Machine-learning estimates, not calculations

{"formula": "InGaZnO4", "sg": "P2/m", "case": "complex of zinc in place of one gallium atom and a gallium interstitial, an ordered alloy", "xc": "estimated HSE06", "binding energy, neutral complex from neutral partners [eV]": 3.61}
{"formula": "wurtzite ZnO", "case": "nearest-neighbour configuration of a single Al atom replacing Zn and N on the O sublattice", "xc": "ML-predicted HSE06", "binding energy (positive if they attract) (Al_Zn(+1) + N_O(0) → Al_Zn–N_O(+1)) [eV]": 0.03}
{"formula": "wurtzite GaN", "sg": "P63mc", "case": "hafnium in place of one gallium atom next to a P_Ga substitution", "xc": "ML-estimated HSE06", "E_B (neutral) [eV]": 0.61}
{"formula": "4H-silicon carbide", "sg": "No. 186", "case": "complex of Mn substituting for C and vanadium substituting for C", "xc": "ML-HSE06", "binding energy (positive if they attract) (Mn_C(0) + vanadium_C(0) → Mn_C–vanadium_C(0)) [eV]": 1.05}